Rough figures, taken from calculations and perturbed at random

At the approximate hybrid DFT (HSE06) level, the Si-N pair (Si_Hf–N_O) in orthorhombic hafnium oxide (HfO2) (space group Pca2_1) shows a pairing energy (N_O^3+ + Si_Hf^0 ⇌ (N_O–Si_Hf)^3+, > 0 is attractive) of 2.25 eV.
According to approximate hybrid DFT (HSE06), the vacancy-N pair (V_Si–N_Si) in silicon (Si) has a pairing energy (neutral defects, > 0 is attractive) of 2.3 eV.